Learned estimates of DFT results for materials that may not exist (not simulated directly)

Cmc2_1 Si2N2O(100)/P6_3mc InN(10-10) heterojunction by ML-r²SCAN+rVV10 with HSE06 band edges → valence-band edge of Si2N2O above that of InN -1.38 eV
I4/mmm Ba2ZrS4(001)/P6_3/mmc MoSe2(0001) heterojunction by ML-r²SCAN+rVV10 with HSE06 band edges → valence-band edge of Ba2ZrS4 above that of MoSe2 0.10 eV